Properties predicted by machine learning (not first-principles results):

## YAl0.25In0.75O3/K0.5Ag0.5Nb0.75Sb0.25O3 on BiScO3(001)
an ML model of a dielectric-dependent hybrid with spin–orbit coupling results
remark: this method failed a lab check
valence band step from K<sub>0.5</sub>Ag<sub>0.5</sub>Nb<sub>0.75</sub>Sb<sub>0.25</sub>O<sub>3</sub> to YAl<sub>0.25</sub>In<sub>0.75</sub>O<sub>3</sub>: -0.12 eV

## GeO2 (P3221), (0001) surface, from the bulk band edges
ML-HSE06 results
ionization potential (IP): 11.01 eV